Machine-learning estimates, not calculations

Formula & Method & Remark & Work of separation W$_{sep}$ [J m-2] \\
\hline
P63mc MgTe(10-10) on Pnma SrCaGe(100) & surrogate r2SCAN+rVV10 & - & 0.8 \\
ZnF$_2$(110) [P4$_2$/mnm] on top of YNiSb(110) [F$\bar{4}$3m] & surrogate r2SCAN+rVV10 & - & 1.2 \\
In(101) [I4/mmm] on top of LiH(100) [Fm$\bar{3}$m] & surrogate r2SCAN+rVV10 & this method failed a lab check: work of separation & 0.4 \\
MoN(10$\bar{1}$1) [P6$_3$mc] on top of ZrTe$_5$(021) [Cmcm] & surrogate r2SCAN+rVV10 & - & 1.4 \\
Au(111) [Fm$\bar{3}$m] on top of Ba$_2$TiO$_4$(10$\bar{1}$) [P2$_1$/c] & surrogate r2SCAN+rVV10 & this method failed a lab check: work of separation & 0.9 \\
InSb(110) [F$\bar{4}$3m] on top of Na$_3$Sb(0001) [P6$_3$/mmc] & surrogate r2SCAN+rVV10 & - & 0.5 \\
ErMg(111) [Pm$\bar{3}$m] on top of LaH$_2$(111) [Fm$\bar{3}$m] & surrogate r2SCAN+rVV10 & - & 1.5 \\
P63/mmc Mg(0001) on I4/mcm Zr2Ni(101) & surrogate r2SCAN+rVV10 & - & 2 \\
MgAg(110) [Pm$\bar{3}$m] on top of Pt(100) [Fm$\bar{3}$m] & surrogate r2SCAN+rVV10 & - & 4.2 \\
NaBr(100) [Fm$\bar{3}$m] on top of Ba$_5$Nb$_4$O$_{15}$(0001) [P$\bar{3}$m1] & surrogate r2SCAN+rVV10 & - & 0.4 \\
Ti$_5$Se$_4$(110) [I4/m] on top of MgBe$_2$N$_2$(10$\bar{1}$1) [P$\bar{3}$m1] & surrogate r2SCAN+rVV10 & this method failed a lab check: work of separation & 0.5 \\
Cu(001)/SiO$_2$(0001) (quartz structure) interface & surrogate r2SCAN+rVV10 & this method failed a lab check: a work of adhesion's change between two substrates & 0.4 \\
TiGe$_2$(111) [Fddd] on top of SrTiO$_3$(100) [Pm$\bar{3}$m] & surrogate r2SCAN+rVV10 & this method failed a lab check: work of separation & 0.9 \\
P63/mmc NiSb(0001) on P21/c LaVO4(010) & surrogate r2SCAN+rVV10 & this method failed a lab check: work of separation & 1.2 \\
Cu$_2$GeTe$_3$(010) [Imm2] on top of SiSe$_2$(110) [Ibam] & surrogate r2SCAN+rVV10 & this method failed a lab check: work of separation & 0.3 \\
V$_6$Si$_5$(110) [Ibam] on top of LuPd(111) [Pm$\bar{3}$m] & surrogate r2SCAN+rVV10 & - & 3.1 \\
Pd(111)/LaInO$_3$(100) (orthorhombic perovskite structure) interface & surrogate r2SCAN+rVV10 & this method failed a lab check: a work of adhesion's change between two substrates & 1.6 \\
P4/nmm TaMoN(001) on Cmmm BiTi8O7(010) & surrogate r2SCAN+rVV10 & - & 1.9 \\
Rh(100) [Fm$\bar{3}$m] on top of TiB$_2$(10$\bar{1}$2) [P6/mmm] & surrogate r2SCAN+rVV10 & - & 5.6 \\
SrGa$_4$(103) [I4/mmm] on top of WB(112) [I4$_1$/amd] & surrogate r2SCAN+rVV10 & - & 2.3 \\
V$_3$B$_2$(100) [P4/mbm] on top of XeF$_2$(101) [I4/mmm] & surrogate r2SCAN+rVV10 & this method failed a lab check: work of separation & 4.7 \\
ScGe(111) [Cmcm] on top of FeAl$_6$(100) [Cmcm] & surrogate r2SCAN+rVV10 & - & 2 \\
ThRh$_3$(111) [Pm$\bar{3}$m] on top of HfIr$_3$(111) [Pm$\bar{3}$m] & surrogate r2SCAN+rVV10 & - & 4.9 \\
Ru(10$\bar{1}$0) [P6$_3$/mmc] on top of BaNbO$_3$(100) [Pm$\bar{3}$m] & surrogate r2SCAN+rVV10 & - & 3 \\